Approximate values: calculated results with some random noise added.

Property: migration energy along [0 0 1]; system: diffusion of interstitial manganese in rutile germania (singly positive, unpaired electrons: 4) (remark: At the lowest form or the saddle a carrier is only weakly bound, and spreads over much of the supercell); approximate r²SCAN value: 0.86 eV.
For the binding energy Eb (neutral defects, energy released on pairing) of F on O's site next to In on Hf's site in monoclinic HfO2 (P21/c), approximate HSE yields about 5.04 eV.
Our approximate r²SCAN estimate of the lowest calculated energy vs. the NN pair (charge -2, separation 4.52 Å) for a gallium–nitrogen defect pair (Ga_Zr–N_O) in baddeleyite (zirconium dioxide) is about 0.09 eV.
The table lists the approximate HSE relative energy (Ge site in bulk-like Si0.75Ge0.25 vs. main interface site) for C in place of Ge or Si at the interface of Si0.75Ge0.25 on Si(001) (1.69×10¹⁴ per cm²) (remark: the alloy is an ordered stand-in) as about 0.1 eV.
The approximate r²SCAN result for the lowest calculated energy vs. the NN pair (charge 0, separation 5.45 Å) of Ga on Si's site next to Sb on Si's site in diamond cubic Si (Fd-3m) is 0.4 eV.
For N on O's site next to Si on Ga's site in InGaZnO4 (P2/m, an ordered alloy), the Ec − ε(2+/3+) at the approximate HSE level of theory is 2.26 eV.
The approximate r2SCAN+rVV10 with HSE06 band edges result for the electron barrier from Ta3N5 into CdP2 of the CdP2(100)/Ta3N5(110) heterojunction is 0.02 eV.
If you need the ε(2−/1−) − Ev for a fluorine–fluorine defect pair (F_O–F_O) in cubic yttria, approximate PBE0 gives 6.37 eV.
